Values estimated by a neural network (not calculations):

Crystal & Space group & Case & Theory & Remark & Result \\
\hline
film of Ca0.8Zr0.2O1.2 on 4H-SiC & - & - & ML-r2SCAN with hybrid band edges & a learned potential made the glass; this method failed a lab check & conduction band discontinuity (Ca0.8Zr0.2O1.2 relative to 4H-SiC) -0.38 eV \\
La2Ga14Ge5(011) surface & #2 & - & ML-DFT (r2SCAN) & - & work function Φ 4.12 eV \\
Yb3GeO(100) surface & #62 & - & ML-DFT (r2SCAN) & - & work function Φ 2.79 eV \\
a-Al0.51Ca0.27Si0.22O1.48 & - & - & ML-DFT (r2SCAN) & a learned potential made the glass & total dielectric constant (electronic + ionic) 8.3 \\
amorphous silicon aluminum oxynitride (Si0.97Al0.03O1.323N0.441) & - & - & ML-DFT (r2SCAN) & a learned potential made the glass & estimated electronic gap counting tail states 3.90 eV \\
Ag2SiS3 & #36 & As_Si center & an ML model of the study of a defect (r2SCAN, against HSE06's band edges) & further charges may be stable & ΔHf of the defect at EF = E_VBM + Eg/2 in its most favorable growth limit 0.90 eV \\
Sc6In2Ge7Pd3 & #12 & - & ML-DFT (r2SCAN) & - & enthalpy of formation -0.74 eV/atom \\
Cu4PdO6 & Pbca & (121) surface & ML-DFT (r2SCAN) & - & ionization potential 5.66 eV \\
LiTa2B6 & #166 & - & ML-DFT (r2SCAN) & - & intrinsic resistivity at 300 K 14.6 micro-ohm cm \\
Y3Ni2C4I & Amm2 & (013) surface & ML-r2SCAN+D4 & - & surface energy per unit area 1.05 J/m² \\
CoMn2N2 & #139 & - & ML-DFT (r2SCAN) & - & shear modulus μ 104 GPa \\
Zn2Co3CuF15 & #36 & - & ML-r2SCAN+U and HSE06 & - & static dielectric constant ε0 7.5 \\
FeIn6 & #123 & - & ML-DFT (r2SCAN) & - & enthalpy of formation 0.10 eV/atom \\
Ba8AuN2 & R3c & - & ML-DFT (r2SCAN) & - & intrinsic resistivity at 300 K 125 micro-ohm cm \\
a-S0.4Se0.33Nb0.27 & - & - & ML-DFT (r2SCAN) & a learned potential made the glass & total dielectric constant (electronic + ionic) 14.1 \\
Sc2TiNi4Sb4 & #6 & - & ML-DFT (r2SCAN) & - & estimated VBM–CBM gap 0.00 eV \\